Properties predicted by machine learning for materials that may not exist (not simulated directly):

formula  method  result
CaHCl(001)/AgInO2(11-20)  ML-r2SCAN+rVV10 with HSE06 band edges  barrier height for holes going from CaHCl to AgInO2 -1.44 eV
Fm-3m PbTe(111) on Pm-3m KMgH3(110)  ML-r2SCAN+rVV10 with HSE06 band edges  barrier height for holes going from PbTe to KMgH3 1.83 eV